Task: estimate the ML-DFT-r2SCAN result for LaPdSb (11-20) in P63mc, hexagonal.
Answer: r²SCAN ΔE_ads(O) -1.83 eV

Task: estimate the ML-RPBE result for Au15Fe2Tm2 (10-11) in R-3m, rhombohedral.
Answer: adsorption energy of atomic carbon at the GGA-RPBE level 3.31 eV

Task: estimate the ML-RPBE result for LiO5PuSr (11-1) in C2/c, monoclinic.
Answer: adsorption energy of atomic chlorine at the GGA-RPBE level 0.34 eV

Q: What does an ML model of the study of adsorption in HSE06 (starting from r2SCAN+rVV10's structures) give for the (20-1) surface of Li2Pb3PuS6 in C2/m?
A: The HSE06-calculated sulfur adsorption energy ΔE_S is 0.65 eV.

Q: What does ML-RPBE give for GeSnSr2Te4 (301) in P2/m, monoclinic?
A: The adsorption energy of atomic hydrogen at the GGA-RPBE level is 1.03 eV.

Task: estimate the ML model of the study of adsorption in HSE06 (starting from r2SCAN's structures) result for Ni8Pt9Ru4 (100) in P21/m, monoclinic.
Answer: HSE06-calculated nitrogen adsorption energy ΔE_N 0.41 eV

Task: estimate the ML model of the study of adsorption in HSE06+D4 (starting from r2SCAN's structures) result for As3S2Sc6Te (10-1) in C2/m, monoclinic.
Answer: E_ads(O) from HSE06+D4 -0.58 eV

Q: What does ML-DFT-r2SCAN give for the (10-11) surface of Rh4CuAl3 in R-3m?
A: The r²SCAN ΔE_ads(N) is 0.04 eV.

Q: What does an ML model of the study of adsorption in HSE06+D4 (starting from r2SCAN's structures) give for Au2CSe (010) in Amm2, orthorhombic?
A: The E_ads(O) from HSE06+D4 is 2.49 eV.

Task: estimate the ML-RPBE result for Co2I5Mg2Ti9 (112) in P-4m2, tetragonal.
Answer: adsorption energy of atomic oxygen at the GGA-RPBE level -2.33 eV

Task: estimate the ML-RPBE result for the (100) surface of NiIr5Zn6 in Cmmm.
Answer: adsorption energy of atomic hydrogen at the GGA-RPBE level -0.58 eV

Task: estimate the ML model of the study of adsorption in HSE06 (starting from r2SCAN's structures) result for NaO2Sc (10-17) in R-3m, rhombohedral.
Answer: HSE06-calculated hydrogen adsorption energy ΔE_H 0.95 eV

Q: What does ML-RPBE give for the (100) surface of ZrCu3Si2 in C2/m?
A: The adsorption energy of atomic chlorine at the GGA-RPBE level is -1.45 eV.

Q: What does ML-DFT-r2SCAN give for AlGa8 (301) in I4/mmm, tetragonal?
A: The r²SCAN ΔE_ads(O) is -0.64 eV.

Q: What does ML-RPBE give for the (100) surface of Fr5GeAs3 in C2/c?
A: The adsorption energy of atomic hydrogen at the GGA-RPBE level is 0.18 eV.

Q: What does ML-RPBE give for As2Ba3Se (10-11) in P-3m1, trigonal?
A: The OH adsorption energy (RPBE) is -0.61 eV.